Learned estimates of DFT results for materials that may not exist

[ML-r2SCAN+rVV10 with HSE06 band edges] SiC(11−20) (4H type) covered by Ni(001): Ec − EF at the interface = 1.63 eV
[ML-r2SCAN+rVV10 with HSE06 band edges] BaO-terminated cubic perovskite-type BaSnO3(001) covered by Fe(110): Ec − EF at the interface = -0.62 eV
[ML-r2SCAN+rVV10 with HSE06 band edges] orthorhombic perovskite-type CaZrO3(001) covered by TiN(001): Ec − EF at the interface = 1.17 eV
[ML-r2SCAN+rVV10 with HSE06 band edges] rock salt-type KBr(110) covered by In(101): Ec − EF at the interface = 2.18 eV
[ML-r2SCAN+rVV10 with HSE06 band edges] wurtzite-type BeO(10−10) covered by Mo(110): Ec − EF at the interface = 5.09 eV
[ML-r2SCAN+rVV10 with HSE06 band edges] wurtzite-type GaN(11−20) covered by Hf(0001): Ec − EF at the interface = 0.83 eV
[ML-r2SCAN+rVV10 with HSE06 band edges] scheelite-type SrMoO4(112) covered by RuAl(110): Ec − EF at the interface = 0.99 eV
[ML-r2SCAN+rVV10 with HSE06 band edges] rock salt-type NaCl(001) covered by Mo(110): Ec − EF at the interface = 2.16 eV
[ML-r2SCAN+rVV10 with HSE06 band edges] matlockite-type BiOCl(001) covered by Ru(0001): Ec − EF at the interface = -0.06 eV
[ML-r2SCAN+rVV10 with HSE06 band edges] BaO-terminated cubic perovskite-type BaZrO3(001) covered by CoAl(110): Ec − EF at the interface = 1.88 eV
[ML-r2SCAN+rVV10 with HSE06 band edges] orthorhombic perovskite-type CaZrO3(001) covered by Ag(001): Ec − EF at the interface = 2.01 eV
[ML-r2SCAN+rVV10 with HSE06 band edges] rock salt-type CaO(110) covered by TiN(001): Ec − EF at the interface = 1.40 eV